Calculated results with some random noise added

At the approximate DFT-r2SCAN level, migration of the P_{Si}–Va_{Si} pair in 3C-carborundum (+1 charge state) (remark: In r2SCAN the search met a form with two or more host atoms on other elements' sites, 3.4 eV under the path's top; The program warned of excitonic_instability at the lowest form or on the highest hop, so an electronic state may not be the lowest; At the highest saddle the closed shell isn't the lowest electronic state; If the spin changes on the way, to 2 unpaired electrons, the barrier in r2SCAN could be as low as 5.68 eV; If the spin changes on the way, to 2 unpaired electrons, the barrier in HSE06 could be as low as 6.40 eV) shows a migration barrier (in all three dimensions) of 5.97 eV.
According to approximate DFT-r2SCAN, migration of the gold interstitial in bulk 2H-tungsten(IV) selenide (+1 charge state) (remark: r2SCAN's barrier changed by -0.12 eV from the smaller supercell to the larger, so it may not be converged in the cell's size) has a migration barrier (within the (0 0 1) plane) of 0.44 eV.
At the approximate DFT-HSE06 level, an aluminum–titanium defect pair (Al_{Hf}–Ti_{Hf}) in hafnium(IV) oxide (Pca21, orthorhombic) shows a binding energy (positive if they attract) (Al_Hf(-1) + Ti_Hf(-1) → Al_Hf–Ti_Hf(-2)) of -0.37 eV.
At the approximate DFT-HSE06 level, O migration by the vacancy mechanism in BN (P63/mmc) (hexagonal, on N's site, paired with a vacancy of N, charge +2) (remark: The guest and the vacancy have formal charges of one sign, so they may repel, and be kept together only by the definition; At the highest saddle the closed shell isn't the lowest electronic state) shows a migration barrier (within the (0 0 1) plane) of 6.35 eV.
According to approximate DFT-HSE06, a tantalum–oxygen defect pair (Ta_{Zr}–O_{i}) in monoclinic zirconium(IV) oxide has a binding energy (positive if they attract) (Ta_Zr(+1) + O_i(+1) → Ta_Zr–O_i(+2)) of 0.08 eV.
At the approximate DFT-HSE06 level, a nitrogen–vacancy defect pair (N_{O}–Va_{O}) in zircon-type hafnium(IV) silicate shows a binding energy (positive if they attract) (N_O(-1) + v_O(0) → N_O–v_O(-1)) of 0.21 eV.
At the approximate DFT-r2SCAN level, migration of the fluorine interstitial in diamond-cubic carbon (+1 charge state) (remark: The program warned of excitonic_instability at the lowest form or on the highest hop, so an electronic state may not be the lowest; At the highest saddle the closed shell isn't the lowest electronic state; If the spin changes on the way, to 2 unpaired electrons, the barrier in HSE06 could be as low as 4.49 eV) shows a migration barrier (in all three dimensions) of 4.13 eV.
At the approximate DFT-HSE06 level, an aluminum–oxygen divacancy (Va_{Al}–Va_{O}) in rhombohedral lanthanum aluminium oxide (R-3c, rhombohedral) shows a binding energy (positive if they attract) (Fermi level at the conduction band's bottom) of 0.22 eV.
At the approximate DFT-HSE06 level, a hafnium–tin defect pair (Hf_{Si}–Sn_{Si}) in quartz (silicon(IV) oxide) (P3221, trigonal) shows a binding energy (positive if they attract) (Fermi level at the valence band's top) of 0.18 eV.
At the approximate DFT-HSE06 level, Hf on Y's site next to N on O's site in cubic Y2O3 (Ia-3) shows a transition level above valence band (+3/+1) of 1.23 eV.
According to approximate DFT-HSE06, a vacancy–hydrogen defect pair (Va_{Ti}–H_{i}) in tetragonal strontium titanium trioxide (I4/mcm, tetragonal) (remark: sensitive to the host's soft mode; the perfect host can distort, which the reference lacks; the host may rearrange around v_Ti–H_i(+1)) has a transition level above valence band (+1/-3) of 0.86 eV.
According to approximate DFT-HSE06, a hafnium–oxygen defect pair (Hf_{Ga}–O_{i}) in beta-gallium sesquioxide has a binding energy (positive if they attract) (Hf_Ga(+1) + O_i(0) → Hf_Ga–O_i(+1)) of 0.28 eV.
According to approximate DFT-HSE06, a tin–vacancy defect pair (Sn_{In}–Va_{P}) in cubic indium monophosphide (F-43m, cubic) has a transition level above valence band (+2/0) of 1.07 eV.
At the approximate DFT-r2SCAN level, migration of the calcium interstitial in diamond-cubic elemental silicon (+2 charge state) shows a migration barrier (in all three dimensions) of 1.95 eV.
According to approximate DFT-HSE06, a carbon–chlorine defect pair (C_{O}–Cl_{O}) in alpha-aluminum(III) oxide (remark: C_O–Cl_O(+5) may not be converged; the host may rearrange around C_O–Cl_O(+5); C_O(+4) may not be converged) has a binding energy (positive if they attract) (C_O(+4) + Cl_O(+1) → C_O–Cl_O(+5)) of -0.58 eV.
According to approximate DFT-HSE06, Mg on Al's site next to Mg on Al's site in wurtzite AlN (P63mc) has a binding energy (positive if they attract) (Fermi level at the valence band's top) of -0.13 eV.